Estimates for ideal, clean interfaces

surrogate r2SCAN+rVV10 gives RbTmS2(0001) with a PdHg(111) overlayer (remark: this method failed a lab check: work of separation) a work of separation of 0.46 J/m².